Estimated by a model fitted to DFT

Compound	Theory	Remark	Work of separation [J/m²]
film of orthorhombic Nb3B4 (101) on cubic CdF2 (111)	ML-estimated r2SCAN+rVV10	this method failed a lab check: work of separation	1.94
film of tetragonal MoO2 (100) on cubic Pd3Sn (110)	ML-estimated r2SCAN+rVV10	-	1.19
film of NaTl-type LiGa (111) on monoclinic Ga4GeO8 (20-1)	ML-estimated r2SCAN+rVV10	this method failed a lab check: work of separation	0.9
film of hexagonal Hf3Al3C5 (0001) on trigonal CaI2 (0001)	ML-estimated r2SCAN+rVV10	this method failed a lab check: work of separation	0.29
Fm-3m SrSe(100) on Fm-3m BaF2(111)	ML-estimated r2SCAN+rVV10	-	0.43
P63/mmc Sm(0001) on Cmcm HfGe2(010)	ML-estimated r2SCAN+rVV10	-	2.83
film of hexagonal Hf5Ge3 (10-10) on γ-AgI (110)	ML-estimated r2SCAN+rVV10	this method failed a lab check: work of separation	1.76
Al (001) on Si-terminated X1 oxyorthosilicate-structured La2SiO5 (010)	ML-estimated r2SCAN+rVV10	this method failed a lab check: a work of adhesion's change between two substrates	0.95